Please note that all values here are machine-learned estimates of the indicated method's results, not actual calculations or measurements. Some random noise has been added.

If you need the relaxed work of separation (impurity left on the energetically preferred surface) for an overlayer of Ag (111) on delafossite-type PdCoO2 (01-12) with 4.6 sulfur atoms per square nanometre at the buried interface (remark: this method has passed no lab check, and failed one on pairs that react), ML-estimated r2SCAN+rVV10 gives 0.94 J/m².
Turning to an interstitial Cl atom next to interstitial Ti (Cl_i–Ti_i) in antiferrodistortive SrTiO3, the ML-estimated HSE06 association energy (neutral defects, energy released on pairing) amounts to about 3.20 eV.
In the ML-estimated HSE06 description of Zr substituting for Ga adjacent to Ge substituting for Ga in GaAs (gallium arsenide), the complex binding energy (neutral defects, positive means attraction) is 0.2 eV.
In ML-estimated HSE06, the defect-pair binding energy (all species neutral, positive for attraction) associated with substitutional tellurium on the Se site paired with an adsorbed nickel atom at nearest-neighbour distance in monolayer MoSe2 is 0.6 eV.
For bismuth on the Ge sublattice at the buried interface of Ca-covered Ge (001) (remark: an idealized interface), ML-estimated r2SCAN gives the segregation energy per atom (most stable interface position minus a position inside the semiconductor) as -1.2 eV.
Q: What is the ML-estimated HSE06 binding energy E_b (neutral pair from neutral constituents, > 0 is attractive) for the Sb_P–S_P complex in InP? A: 0.2 eV.
This section concerns a defect pair of Zn replacing Ga and a Hf interstitial in wurtzite gallium nitride (P63mc), whose binding energy Eb (neutral defects, positive if bound) in ML-estimated HSE06 is 4.2 eV.
Applied to the Mo/Ge (110) interface with a single scandium interstitial (remark: an idealized interface), ML-estimated r2SCAN gives the minimum segregation energy (interface minus semiconductor interior, at the most favourable site) as -2.7 eV.
Using ML-estimated r2SCAN+rVV10, we find that the relaxed adhesion energy (work per area to split the interface, minimized over which surface keeps the impurity) for TiN (001) in contact with N-terminated TaN (10-12) (tungsten carbide type) across an interface containing manganese at an areal density of 2.3 nm^-2 (remark: this method has passed no lab check, and failed one on pairs that react) is about 1.2 J/m².
ML-estimated HSE06 Eb (neutral pair from neutral constituents, isolated defects minus complex) for a substitutional hafnium dopant complexed with a fluorine interstitial in silicon-I: about 1.32 eV.
Here the pair binding energy for neutral defects (energy released on pairing) for O on As's site next to Te on As's site in cubic BAs (F-43m) is given by ML-estimated HSE06 as 1.41 eV.
ML-estimated HSE06 total binding energy (energy released on assembling the neutral cluster from isolated neutral defects) for a vacancy decorated with four Sb on adjacent substitutional sites in diamond cubic Si (Fd-3m): about 6.2 eV.
Our ML-estimated r2SCAN estimate of the relaxed interfacial work of separation for the TiN (001)/Ti-terminated aluminium diboride-type TiB2 (0001) interface with a sheet density of 4.2e14 oxygen atoms per cm² (remark: not checked against measurements) is 1.2 J/m².
